- Ga8In7AlSb16 in I-42d: ML-r2SCAN and r2SCAN+rVV10 reflectance below the gap 0.349
- NbAg3Se4 in P-43m: ML-HSE06 reflectance below the gap 0.148
- CaHf4ZnCd2O12 in Pm: ML-HSE06 reflectance below the gap 0.119
- AlMgPS in R3m: ML-r2SCAN reflectance below the gap 0.160
- Mo2PuO8 in C2/c: ML-r2SCAN reflectance below the gap 0.135
- HfTi3O8 in P1: ML-HSE06 reflectance below the gap 0.160
- BiAgSrBa in F-43m: ML-r2SCAN and r2SCAN+rVV10 reflectance below the gap 0.469
- NaKP6 in P1: ML-r2SCAN reflectance below the gap 0.169
- SrGeV2O8 in P-1: ML-HSE06 reflectance below the gap 0.095
- K2PtI6O18 in R-3: ML-HSE06 reflectance below the gap 0.108
- InBiSi2Te6 in R3: ML-r2SCAN and r2SCAN+rVV10 reflectance below the gap 0.309
- Ca2CuF6 in Cmce: ML-HSE06 reflectance below the gap 0.0375